Surrogate-model predictions for materials that may not exist

When the (100) face of Bi$_{5}$Sn$_{3}$Tb in P2/m is calculated with ML-r²SCAN+rVV10, the E$_{vac}$ − E$_{F}$ is 4.17 eV.